All results below come from a machine-learned surrogate that estimates what the named method would give; none is a calculation or measurement. Some random noise has been added.

If ML-r2SCAN is used for a single hafnium interstitial at the Rh/Si (111) interface (remark: an idealized interface), the resulting segregation energy (dopant energy at the best interface site minus that inside the semiconductor) is -2.9 eV.
[ML-r2SCAN] The minimum segregation energy (interface minus semiconductor interior, at the most favourable site) for oxygen at an interstitial site at the interface of YSb (rock salt) on Si (111) (remark: an idealized interface) is -1.7 eV.
System: a single nitrogen atom replacing Si at an interface site in the Au5Sn (relaxed from COD 1510571)/SiGe (110) stack (remark: an idealized interface); functional: ML-r2SCAN; energy of segregation (dopant at the optimal interface site minus dopant in the semiconductor): -1.6 eV.
According to ML-r2SCAN, the segregation energy (dopant energy at the best interface site minus that inside the semiconductor) for the Au2Ga/Ge (001) interface with the Ru_i defect (remark: an idealized interface) equals -2.06 eV.
The ML-r2SCAN number for the dopant segregation energy of an extra carbon atom between lattice sites at the interface between YGa6 (relaxed from COD 1523759) and SiGe (001) (remark: an idealized interface) is about -2.4 eV.
Density functional theory with ML-r2SCAN puts the interfacial segregation energy for beryllium on the Ge sublattice at the buried interface of TiSi2-covered Ge (001) (remark: an idealized interface) at -1.3 eV.
Note on a single beryllium atom replacing Si at the interface that Si (110) forms with Zr3Cu4Si2 (remark: an idealized interface): interfacial segregation energy with ML-r2SCAN is -2.1 eV.
The ML-r2SCAN result for the interfacial segregation energy (energy at the preferred interface site, taking the semiconductor interior as zero) of boron at a site normally held by Ge where Na (bcc) meets Ge (111) (remark: an idealized interface) is about 0.2 eV.
Applied to a single cobalt interstitial at the interface of YS on SiGe (001) (remark: an idealized interface), ML-r2SCAN gives the segregation energy (minimum dopant energy over interface sites minus its energy within the semiconductor) as about -1.1 eV.
Here the dopant segregation energy for an interface between Al2O3 and Si (001) containing substitutional phosphorus on the Si site (remark: an idealized interface; a learned potential made the glass) is given by ML-r2SCAN as -1.1 eV.
In the case of germanium on a host lattice site placed at the Cr (bcc)-on-Si (001) interface (remark: an idealized interface), the bulk-to-interface transfer energy (dopant energy at the best interface site minus that in the semiconductor) from ML-r2SCAN is about 0.3 eV.
Density functional theory with ML-r2SCAN puts the minimum segregation energy (interface minus semiconductor interior, at the most favourable site) for the Sn_Si substitutional defect at the interface that Si (001) forms with Zr2Ag (remark: an idealized interface) at about -0.8 eV.
Question: For a substitutional zinc atom sitting between the Lu film and the Si (111) surface (remark: an idealized interface), what is the bulk-to-interface transfer energy (dopant energy at the best interface site minus that in the semiconductor) in ML-r2SCAN? Answer: -2.2 eV.
In ML-r2SCAN, the segregation energy (dopant energy at the best interface site minus that inside the semiconductor) associated with RhIn (relaxed from COD 1539275) on Si (001) with the S_i defect at the interface (remark: an idealized interface) is -3.1 eV.
Property: best-site segregation energy (interface minus semiconductor interior); system: substitutional zinc at the interface between Hf5Ge3 and Si (110) (remark: an idealized interface); ML-r2SCAN value: about -2.4 eV.
The ML-r2SCAN data give the interface segregation energy (lowest-energy interface site minus semiconductor bulk site) for nitrogen substituting for Ge sitting between the PrYO3 film and the Ge (001) surface (remark: an idealized interface; a learned potential made the glass) as about -1.9 eV.
